Machine-learning estimates, not calculations

When the Se–Sb complex (SeSi–SbSi) in Si is calculated with ML-predicted HSE06, the complex binding energy (positive = bound) for Sb_{Si}[+1] + Se_{Si}[0] + e⁻ → (Sb_{Si}-Se_{Si})[0] is 0.78 eV.
We ran estimated HSE06 on the vacancy–Sn complex (VSb–SnGa) in GaSb and found that its complex binding energy (positive = bound) for neutral pair from neutral constituents is 1.39 eV.